Estimated by a model fitted to DFT

4H-SiC, Ge on the Si sublattice immediately neighbouring a single Pd atom replacing Si by estimated HSE06 (remark: shallow levels aren't counted) -> 0/-1 level relative to the VBM 1.18 eV
sinoite (Si2N2O), single Sn atom replacing Si directly beside one Cr atom in an interstitial position by ML-predicted HSE06 (remark: shallow levels aren't counted) -> energy of the 0/-1 transition above the valence band top 4.52 eV
wurtzite AlN, Sb on Al's site next to interstitial N by surrogate HSE06 (remark: shallow levels aren't counted) -> location of ε(-1/-3) above the valence band edge 5.03 eV
β-Ga2O3, single N atom replacing O directly beside substitutional Sc on the Ga site by surrogate HSE06 (remark: shallow levels aren't counted) -> ε(+4/+2) above the valence band maximum 0.77 eV
monoclinic HfO2 (P21/c), first-neighbour pair formed by an extra Co atom between lattice sites and Zr occupying one Hf site by ML-estimated HSE06 -> Fermi-level-dependent binding energy at the host's own trapped hole's level 0.07 eV
h-BN (P63/mmc), Nb substituting for B immediately neighbouring the V_N defect by surrogate HSE06 (remark: shallow levels aren't counted) -> energy of the +2/+1 transition above the valence band top 1.02 eV
bixbyite In2O3, 1NN complex of the Ca_In substitutional defect with a single C atom replacing In by ML-estimated HSE06 (remark: shallow levels aren't counted) -> transition level above valence band (+2/+1) 0.27 eV
HfZrO4 (Pc), Ge substituting for Hf paired with the Hf vacancy, an ordered alloy by estimated HSE06 -> fixed-charge binding energy for Ge_Hf(0) + v_Hf(-1) → Ge_Hf–v_Hf(-1) 0.64 eV
zinc-blende BAs, nearest-neighbor pair of a H atom at an interstitial site and Zr substituting for B by ML-HSE06 -> stabilization energy of the pair in Zr_B(+1) + H_i(+1) → Zr_B–H_i(+2) 0.08 eV
In0.5Ga0.5As, with In and Ga in alternate (001) planes (the real alloy is mostly random), nearest-neighbour pair of Hf on the Ga sublattice and Ta at a site normally held by In by surrogate HSE06 -> energy lowering upon pairing, Hf_Ga(+1) + Ta_In(+1) → Hf_Ga–Ta_In(+2) -0.17 eV
wurtzite GaN (P63mc), Mn on Ga's site next to interstitial Cl by ML-predicted HSE06 -> binding energy (positive if they attract) (Mn_Ga(-1) + Cl_i(0) → Mn_Ga–Cl_i(-1)) 1.02 eV
α-Al2O3, Co_i defect adjacent to an empty Al lattice site by estimated HSE06 -> Fermi-level-dependent binding energy at the valence band's top 0.67 eV